- SrMg3Zn2 (C2/m): ML-r2SCAN plasma frequency ωp 4.58 eV
- Ba3Nb2O8 (R3m): ML-HSE06 (remark: without LO-TO splitting) highest optical phonon frequency at Γ 861 cm⁻¹
- Cd0.4375Mg0.5625S0.875Te0.125/InP on InAs(001): ML-HSE06+SOC (remark: this method failed a lab check) conduction band discontinuity ΔEc (positive if higher in InP) -0.44 eV
- Ca5MgGa2Sn4S14 (P1): ML-r2SCAN effective hole mass 1.15 mₑ
- film of P-3m1 Cs2PtC2(10-10) on P213 ruthenium monosilicide (110): ML-r2SCAN+rVV10 (remark: this method failed a lab check) ideal work of separation 0.63 J/m2
- RhBi/3C-SiC(110) interface: ML-r2SCAN interfacial energy γ 1.51 J/m2
- I4/mcm Zr2Ni(110) on P42/mnm MnO2(100): ML-r2SCAN+rVV10 with HSE06 band edges (remark: this method failed a lab check) electron injection barrier 0.01 eV
- Na2SMoO4 (P2/m): ML-r2SCAN+U incompressibility 73 GPa
- Cs2PbGe (I-4c2), (112) surface, from the bulk band edges: ML-HSE06 IP 2.26 eV
- junction between GaAsP (P fraction 0.875) and InGaAs (In fraction 0.25), strained to GaP (001): ML-HSE06+SOC (remark: this method failed a lab check) conduction band discontinuity ΔEc (positive if higher in In0.25Ga0.75As) -0.37 eV
- Sr3UO2(TeO3)4 (C2/c), for T = 300 K: ML-r2SCAN monoisotopic lattice thermal conductivity 1.36 W/mK
- CaIn2Si2 (I4/mmm), neutral Si vacancy, Si-rich: ML-r2SCAN formation enthalpy -0.05 eV
- K24Cr7NbO28 (P1): ML-HSE06 E_form -1.83 eV atom⁻¹
- SrCa2InN (P4/mmm): ML-r2SCAN+rVV10 estimated band gap 0.00 eV
- junction between Al0.875Ga0.125As0.5625P0.4375 and Al0.375Ga0.625As0.4375P0.5625, strained to Al0.4375Ga0.5625As (110): ML-HSE06+SOC (remark: this method failed a lab check) conduction band discontinuity ΔEc (positive if higher in Al0.375Ga0.625As0.4375P0.5625) 0.18 eV
- C18H15NO5(010) surface (Cc): ML-r2SCAN+rVV10 IP 5.42 eV